# Predictions of a model fitted to DFT for real and hypothetical materials (not simulated directly)

Task: estimate the ML-r2SCAN+rVV10 result for amorphous Mg65N25H10 at 2.915 g/cm³ (remark: a learned potential made the glass).
Answer: Young's modulus 136 GPa